Machine-learning estimates, not calculations

According to surrogate r2SCAN+rVV10, orthorhombic ZrGe2(021) on top of cubic LaMg(110) has a work of separation of 2.54 J/m2.